Note: every value here is a machine-learned estimate of the named method's result; none was calculated or measured. Some random noise has been added.

The predicted E_bind for neutral pair from neutral constituents (positive = bound) for Ge on a lattice site neighboring Zr on a lattice site in diamond cubic Si, using ML-predicted HSE06 hybrid DFT, is 0.7 eV.
Density functional theory with ML-predicted r2SCAN+rVV10 puts the work of separation (relaxed, with the impurity staying on whichever surface gives the lower energy) for the interface between In (101) and B-type pentoxide-structured Ta$_{2}$O$_{5}$ (111) containing an amount of manganese equivalent to 0.40 ML (remark: this method failed a lab check: a work of adhesion's change between two substrates) at 0.66 J m-2.
Using ML-predicted HSE06 hybrid DFT, we find that the binding energy (positive if they attract) (between neutral defects) for the Ru-Bi pair ($\mathrm{Ru_{i}}$–$\mathrm{Bi_{Ge}}$) in zinc blende Si$_{0.5}$Ge$_{0.5}$ (an ordered alloy) is 0.2 eV.
Method: ML-predicted HSE06 hybrid DFT; property: binding energy (positive if they attract) (between neutral defects); structure: a Zr interstitial adjacent to Be at a substitutional site in Ge (germanium); value: about 1.6 eV.
The incremental interstitial binding energy that ML-predicted HSE06 hybrid DFT assigns to a dopant-vacancy complex of composition P3V in diamond-cubic Ge (Fd-3m) after capturing a single platinum interstitial (remark: all defects neutral) is about 4.0 eV.
When Li on Si's site next to interstitial Li in zinc-blende SiGe (F-43m, an ordered alloy) is treated with ML-predicted HSE06 hybrid DFT, the complex binding energy (neutral pair from neutral constituents, positive if bound) is about 1.8 eV.
For a substitutional tellurium atom located at the Si (110)/ScGa$_{3}$ boundary (remark: an idealized interface), ML-predicted r2SCAN meta-GGA gives the interfacial segregation energy as -3.03 eV.
ML-predicted r2SCAN+rVV10 | the Pt$_{3}$Sn (111)/thortveitite-structured Y$_{2}$Si$_{2}$O$_{7}$ (110) interface with a sheet density of 1.3e15 chlorine atoms per cm² (remark: this method failed a lab check: a work of adhesion's change between two substrates) | relaxed separation energy per unit area | 0.5 J m-2
ML-predicted r2SCAN meta-GGA dopant segregation energy for the nitrogen-on-Si substitution at the interface that SiGe (110) forms with Pt (fcc) (remark: an idealized interface): about -1.82 eV.
The predicted relaxed work of separation for Au (001) on rock salt-structured MgO (001) with sulfur at 0.80 monolayer coverage trapped beneath the film (remark: not checked against measurements), using ML-predicted r2SCAN meta-GGA, is about 0.37 J m-2.
The ML-predicted HSE06 hybrid DFT result for the cluster binding energy (isolated neutral vacancy and dopants minus the neutral cluster) of a monovacancy with one Bi and two P substituted in its first shell in α-Ge is 4.73 eV.
We report the ML-predicted r2SCAN+rVV10 relaxed work of separation for Ce (111) deposited over 1.1e15 oxygen atoms per square centimetre on α-MoB-structured MoB (110) (remark: this method has passed no lab check, and failed one on pairs that react) as 1.69 J m-2.
The ML-predicted HSE06 hybrid DFT data give the complex binding energy for neutral pair from neutral constituents (energy released on pairing) for an Au–As defect pair (Au_i–As_O) in cubic Y2O3 (Ia-3, No. 206) as 1.5 eV.
